compound & symmetry & method & remark & result \\
\hline
monoclinic CuAl(11-2)/ε-GaSe(0001) & - & ML-r2SCAN+rVV10 & - & shortest distance across the interface 2.5 Å \\
Ag2SbPS4 & P1 & ML-HSE & - & n_max − n_min 0.33 \\
Eu2GaBi4 & I4/mmm & ML-r2SCAN+rVV10 & - & reflectivity (633 nm) 65 % \\
a-SbTeS (atomic ratio Sb:Te:S = 43:11:46) & - & ML-r2SCAN+rVV10 & a learned potential made the glass & average CN 3 \\
Ba12Sc3In2Ge6 & P6_3/mmc, hexagonal & ML-r²SCAN & - & D_calc 4.8 g/cc \\
W2ReC3 & R32, rhombohedral & ML-r²SCAN & - & stiffness matrix element C13 200 GPa \\
YIn2Ga2 & I4/mmm, tetragonal & ML-r²SCAN & - & imaginary part of the dielectric constant due to interband transitions at 1.5 eV 37 \\
Sc8Ta6Zn6W5 & R3m, rhombohedral & ML-r²SCAN & probably metallic, and in good metals electrons carry most of the heat & minimal lattice thermal conductivity (k_min) 0.74 W m-1 K-1 \\